Surrogate-model predictions

## zircon (ZrSiO4), pair made of an interstitial nickel atom and phosphorus incorporated on the silicon sublattice
surrogate HSE06 results
E_bind for neutral pair from neutral constituents (isolated defects minus complex): 1.01 eV

## gallium arsenide (GaAs), pair made of boron incorporated on the gallium sublattice and aluminum incorporated on the gallium sublattice
ML-HSE06 results
E_bind for neutral pair from neutral constituents (isolated defects minus complex): -0.02 eV

## cadmium telluride (CdTe), pair made of an interstitial lithium atom and beryllium incorporated on the cadmium sublattice
surrogate HSE06 results
E_bind for E_F = E_v + E_g/2 (isolated defects minus complex): -0.01 eV

## 4H-SiC, pair made of a silicon vacancy and rhenium incorporated on the carbon sublattice
ML-HSE06 results
E_bind for (Re_C–V_Si)⁺ formed from Re_C²⁺ + V_Si⁻ (isolated defects minus complex): 5.69 eV

## sinoite (Si2N2O), pair made of an interstitial copper atom and sulfur incorporated on the oxygen sublattice
ML-predicted HSE06 results
E_bind for (S_O–Cu_i)⁺ formed from S_O⁰ + Cu_i⁺ (isolated defects minus complex): 0.48 eV

## β-Ga2O3, pair made of magnesium incorporated on the gallium sublattice and potassium incorporated on the gallium sublattice
surrogate HSE06 results
E_bind for (K_Ga–Mg_Ga)³⁻ formed from K_Ga²⁻ + Mg_Ga⁻ (isolated defects minus complex): -0.72 eV

## anatase TiO2 (space group I41/amd), Sc on Ti's site next to a vacancy of Ti
surrogate HSE06 results
E_bind for neutral pair from neutral constituents (isolated defects minus complex): 0.49 eV

## alpha-Al2O3 (space group R-3c), Be on Al's site next to Be on Al's site
surrogate HSE06 results
E_bind for neutral pair from neutral constituents (isolated defects minus complex): 0.83 eV

## zinc-blende InP (space group F-43m), interstitial Co next to interstitial Li
ML-predicted HSE06 results
E_bind for (Co_i–Li_i)²⁺ formed from Co_i⁺ + Li_i⁺ (isolated defects minus complex): -0.19 eV

## β-Si3N4, pair made of a silicon vacancy and hafnium incorporated on the silicon sublattice
surrogate HSE06 results
E_bind for neutral pair from neutral constituents (isolated defects minus complex): 1.34 eV

## alpha-SnO (space group P4/nmm), La on Sn's site next to interstitial Cu
ML-predicted HSE06 results
E_bind for (La_Sn–Cu_i)²⁺ formed from La_Sn⁺ + Cu_i⁺ (isolated defects minus complex): -0.04 eV

## quartz (SiO2) (space group P3221, No. 154), pair made of interstitial oxygen and beryllium incorporated on the silicon sublattice
surrogate HSE06 results
E_bind for (Be_Si–O_i)⁻ formed from Be_Si⁻ + O_i⁰ (isolated defects minus complex): 2.16 eV